Machine-learning estimates, not calculations

With estimated r²SCAN+rVV10, we obtain for Pt(001) on WO2(100) (tugarinovite structure) (remark: this method has passed no lab check, and failed one on pairs that react) a work of separation of 2.26 J/m².
With estimated r²SCAN+rVV10, we obtain for Mo(100) deposited on ScSb(100) a work of separation of 2.69 J/m².